Estimates, from a fitted model

For each compound: ML-estimated average volume per atom [Å³ per atom]; ML-estimated highest phonon frequency [cm⁻¹]
Cs1 La1 Mg1 Te3: 40 220
N2 O2 Si2 Sr1: 12.6 1100
Al2 B8 Cl3 Mn4 Na1 S18: 20 870
Br7 Cu1 K3 Zn1: 31 260
Pd4Cs2O9: 16.8 670
H1 K2 Nd1 O8 Ta2: 14.1 1400
Rb3Zn2I3Cl10: 32 330
MgTi2S2(VS4)2: 18.9 430
GeHgS3: 23 430
Ca2 F1 O3 Sc1: 13.3 660
Ba2YVO6: 15.3 840
Cd2 Cl7 Rb3: 29 260
Al2 Cl1 Mn1 Nd1 O6: 13.1 890
Cl9 K1 Sn3: 28 290
Ba1 Dy2 S4: 25 320
PClF8: 14.6 1100
Cd2 Eu1 Mn3 O8 Sr2: 13.7 560
CsLa6OsBr12: 35 230
Zn0.05Sr0.95Cl2: 28 210
Gd1 K1 O2 [R-3m, rhombohedral]: 16.7 450
Cr1 Cu2 K2 S4: 22 420
GaBrO: 21 770
C18H10F2O2S2: 10.7 3300
B4 Na1 O10 Sc1 Sr2: 11.8 1400
Cu0.25Ca0.75Au2F8: 15.1 640
Ag4 As3 I13 O36: 15.6 870
Rb2Mn1.96Zn0.04S3O12: 14.2 1200
Ag2 Cd1 Ge1 Te4: 31 220
C6H7S4NBr2 [P21/c, monoclinic]: 14.6 3100
Sm4Sb1.5Bi1.5Se: 30 160
Nd3 Pb4 Pd4: 23 160
B2 H2 Sr1 [P-3m1, trigonal]: 11.5 2300